These calculated values have been blurred a little, so none is exact

Formula; Case; Functional; Remark; Result
α-Al2O3; C replacing an Al atom next to N replacing an O atom; approximate HSE06; -; ε(-2/-3) above the valence band maximum 7.07 eV
orthorhombic Si2N2O; O_N-H_i complex; approximate HSE06; the host may rearrange around O_N–H_i(-2); transition level above valence band (0/-2) 6.01 eV
Hf0.5Zr0.5O2 in hafnia's polar orthorhombic form, with Hf and Zr in alternate (001) planes; substitutional N on the O site and a vacancy left by a missing O atom on neighbouring sites; approximate HSE06; a level of N_O–v_O may be missing; transition level for -2/-3 relative to the VBM 5.28 eV